Surrogate-model predictions for possibly hypothetical materials (not simulated directly):

Crystal; Symmetry; Method; G [GPa]
Li2B4GaAlSb4Te4; P-42m, tetragonal; ML-r²SCAN+rVV10; 33.9